Estimates, from a fitted model

For each compound: ML-estimated elastic constant C44 [GPa]; ML-estimated volume modulus [GPa]; ML-estimated volume per atom V₀ [Å³]
LaN4 26, 69, 14.4
EuGe<sub>1.7</sub>Ga<sub>0.3</sub> 35, 55, 24
Mg<sub>0.99</sub>Mn<sub>0.01</sub>H<sub>2</sub>O<sub>2</sub> 22, 40.8, 8.2
Mn<sub>0.87</sub>Rh<sub>0.0967</sub>Ga<sub>0.2833</sub>Al<sub>0.05</sub> (space group P6<sub>3</sub>/mmc, no. 194) 80, 119, 13.6
ordered CrLi<sub>0.5</sub>Rb<sub>1.5</sub>O<sub>4</sub> 12, 27.5, 17.2